Surrogate-model predictions

Task: estimate the estimated HSE06 result for As on Zn's site next to Y on Zn's site in zincite (ZnO).
Answer: binding energy (Fermi level at mid-gap) -0.42 eV